Estimates, from a fitted model

# ML-estimated thermal conductivity [W/(m K)]; ML-estimated atomic volume Ω [Å³]; ML-estimated incompressibility [GPa]; ML-estimated Debye temperature θ_D [K]
Ag3As7Sn, 0.96 22.3 62 227
Ba3.84Lu0.16WN4Cl2, 1.37 23.4 48 205
BeAg2P2, 1.62 16.27 80 280
Ag2InGaS4, 1.02 22.8 58 229
Tb2Nd3Ga5O15, 3.79 11.93 180 488
AgBiO2, 1.75 17.52 63 192
CaMnO2.7C0.3, 2.45 12.30 110 450
Lu2ZnTe4, 1.30 31.1 41 173
Nb2.53Si1.47, 24.5 15.98 200 509
SiSn2, 13.3 28.8 59 274
Cs3Sr6Zn3Sb7, 0.78 36.2 27 180
Zn0.1Be0.9Se, 17.5 17.58 80 414
MgBiPt, 31.2 21.9 100 207
Cs2GeBr6, 0.53 34.2 12 121
Ni2TeSe, 13.2 16.96 90 251
La3GaO6, 2.80 15.77 120 381
cobaltic oxide (Co2O3), 17.2 8.95 240 619
Mn5O2 (C2/c, No. 15), 7.0 11.82 120 427
LiScPb2S4, 0.93 22.1 50 236
thallium tantalum selenide (Tl3TaSe4), 0.339 30.4 22 104
CeFe4Bi12, 1.27 25.6 63 165
Sr3CdN2O, 2.06 19.11 75 327
KAgCdS2, 0.85 24.5 34 209
CsFe0.02Pb1.98Cl5, 0.375 30.4 16 134
Be0.02Cd0.98Te, 3.26 33.0 42 160
Nd3Se2NO, 2.23 22.3 74 260
KGdW2S8, 1.50 25.0 30 193
Cd2P3Ge, 4.16 22.6 72 299
KEuP2Rb2GeO7, 1.48 16.87 48 309
YbZn2Bi2, 1.92 27.3 46 164
Ba3La2O6, 1.21 19.77 78 285
Te2Sn, 1.66 31.5 29 153